triclinic C$_{2}$H$_{6}$K$_{3}$O$_{8}$P in P$\bar{1}$, triclinic
functional: ML-r2SCAN+rVV10
shear modulus: 12.9 GPa

trigonal Br$_{6}$Cs$_{2}$Th in P$\bar{3}$m1, trigonal
functional: ML-r2SCAN+U
shear modulus: 6.1 GPa

cubic Ag$_{9}$Co$_{6}$CuSc$_{12}$Sn in Fm$\bar{3}$m, cubic, neutral missing scandium atom, in the scandium-rich limit
functional: ML-DFT (r2SCAN)
formation energy: 1.59 eV

cubic MgRh$_{2}$O$_{4}$ (100)/cubic BaSnO$_{3}$ (100) interface
functional: ML-r2SCAN+rVV10
remark: this method failed a lab check
work of separation: 2.17 J/m²

Ru$_{3}$Os/a-Al$_{2}$O$_{3}$ gate stack, with 4.5 interfacial O atoms per nm²
functional: ML-DFT (r2SCAN)
remark: a learned potential made the glass; this method failed a lab check
effective work function: 5.33 eV

amorphous ScTaYO$_{x}$N$_{y}$ (Sc:Ta:Y = 72:21:7, O:N = 80:20)
functional: an ML model of a learned potential
density: 5.08 g/cm³

TiNi3 in Pm-3m, (111) surface
functional: ML-DFT (r2SCAN)
adsorption energy of H2O by r2SCAN: -0.89 eV

orthorhombic N$_{2}$SiTi$_{3}$ (010) surface in Cmcm, orthorhombic
functional: ML-RPBE
adsorption energy of N by RPBE: -0.60 eV

film of CuAu (101) on PbWO$_{4}$ (001)
functional: ML-r2SCAN+rVV10 with HSE06 band edges
electron barrier: 1.54 eV

cubic Co$_{2}$MnSi (110)/rhombohedral RbIO$_{3}$ (11$\bar{2}$0) stack
functional: ML-r2SCAN+rVV10 with HSE06 band edges
remark: this method failed a lab check
electron barrier: 1.14 eV

LiH2NbO4 in Pna21
functional: ML-DFT (r2SCAN)
electronic permittivity: 3.43

triclinic C$_{16}$H$_{16}$O$_{5}$S in P$\bar{1}$, triclinic, substitutional iodine on the oxygen site
functional: ML-hybrid DFT (HSE06)
remark: further charges may be stable
transition level above valence band (+1/0): 1.42 eV

cubic B$_{6}$Mg$_{4}$O$_{12}$S in I$\bar{4}$3m, cubic
functional: ML-DFT (r2SCAN)
static dielectric constant: 7.0

monoclinic AgGa$_{3}$O$_{12}$Si$_{3}$Tl$_{2}$ in Cc, monoclinic
functional: ML-DFT (r2SCAN)
mean lattice thermal conductivity with one isotope of each element at 300 K by the Boltzmann equation in r2SCAN: 0.76 W/(m K)

NaTaO3/BaTiO3 on K0.5Na0.5TaO3(001)
functional: an ML model of a dielectric-dependent hybrid + SOC
remark: this method failed a lab check
hole barrier from the first layer into the second: -0.49 eV

amorphous As$_{0.1}$Sb$_{0.1}$Te$_{0.26}$Se$_{0.54}$
functional: ML-r2SCAN with HSE06's shift
remark: a learned potential made the glass; this method failed a lab check
estimated Tauc gap: 0.94 eV

trigonal Cs$_{3}$Ge$_{2}$O$_{8}$Pa in P$\bar{3}$m1, trigonal
functional: ML-DFT (r2SCAN)
hole mass: 4.9 m_e

a-Zr$_{0.9}$Si$_{0.1}$O$_{1.22}$P$_{0.52}$/1L-MoS$_{2}$ heterojunction
functional: ML-r2SCAN with hybrid band edges
remark: a learned potential made the glass; this method failed a lab check
electron barrier: 1.39 eV

Ag2SiF6 in P-31m
functional: ML-r2SCAN+rVV10, without spin-orbit coupling, over all directions
electron effective mass: 0.55 electron masses

Ba8CeAg2SbSe10S2 in Pnma
functional: ML-hybrid DFT (HSE06)
estimated band gap: 1.73 eV

monoclinic Al$_{2}$Ge$_{2}$O$_{7}$ (110) grown on perovskite SrBiO$_{3}$ (010)
functional: ML-r2SCAN+rVV10 with HSE06 band edges
valence offset (film less substrate): -2.36 eV

amorphous As$_{0.14}$Te$_{0.7}$Se$_{0.16}$
functional: an ML model of a learned potential
density: 5.46 g/cm³

cubic Os$_{3}$Sn$_{7}$ in Im$\bar{3}$m, cubic, Os–Sn exchange defect, charge: 0
functional: ML-DFT (r2SCAN)
energy to exchange two nearby atoms: 3.10 eV

monoclinic Cs$_{2}$Sn$_{3}$I$_{8}$·H$_{2}$O in Cm, monoclinic
functional: ML-r2SCAN and r2SCAN+rVV10
static dielectric constant: 20.1